{"formula": "La8Sc3Al4Sn", "sg": "I4/mcm", "case": "(101) surface", "xc": "ML-r2SCAN", "E_surf [J/m^2]": 0.99}
{"formula": "LaNi2In2(10-10)", "sg": "P6222", "xc": "ML-r2SCAN+rVV10", "E_surf [J/m^2]": 1.32}
{"formula": "YTeIr2", "sg": "Pmmn", "case": "(021) surface", "xc": "ML-r2SCAN", "E_surf [J/m^2]": 0.87}
{"formula": "Y6MgAl3(1 0 1)", "sg": "P21/m", "xc": "ML-r2SCAN", "E_surf [J/m^2]": 1.15}
{"formula": "BaAg2SnS4", "sg": "P3121", "case": "(01-12) surface", "xc": "ML-r2SCAN+rVV10", "E_surf [J/m^2]": 0.57}
{"formula": "Li3MoO4", "sg": "Pc", "case": "(100) surface", "xc": "ML-r2SCAN+U", "E_surf [J/m^2]": 0.66}
{"formula": "silicon(IV) sulfide(0001)", "sg": "R-3m", "xc": "ML-r2SCAN+rVV10", "E_surf [J/m^2]": 0.13}
{"formula": "Ba8Sc6Al10Ga6O41", "sg": "P-1", "case": "(001) surface", "xc": "ML-r2SCAN", "E_surf [J/m^2]": 1.16}
{"formula": "CaAg6Sn2", "sg": "P-3m1", "case": "(12-32) surface", "xc": "ML-r2SCAN+rVV10", "E_surf [J/m^2]": 0.96}
{"formula": "Ca5Co4Pb2O15(1 1 0)", "sg": "Cmc21", "xc": "ML-r2SCAN", "E_surf [J/m^2]": 1.00}
{"formula": "GeAs4Se7", "sg": "P-3m1", "case": "(0001) surface", "xc": "ML-r2SCAN", "E_surf [J/m^2]": 0.09}
{"formula": "Sr2ZnAlSi2P5Se(1 0 0)", "sg": "P1", "xc": "ML-r2SCAN", "E_surf [J/m^2]": 0.63}
{"formula": "V5TaO15(3 1 0)", "sg": "P4/nbm", "xc": "ML-r2SCAN+rVV10", "E_surf [J/m^2]": 0.57}
{"formula": "SrCuAl", "sg": "C2/m", "case": "(10-1) surface", "xc": "ML-r2SCAN+rVV10", "E_surf [J/m^2]": 0.80}
{"formula": "YSc2Zr2N5(1 0 0)", "sg": "C2/m", "xc": "ML-r2SCAN", "E_surf [J/m^2]": 1.36}
{"formula": "CaZnSeS", "sg": "P3m1", "case": "(10-10) surface", "xc": "ML-r2SCAN+rVV10", "E_surf [J/m^2]": 0.54}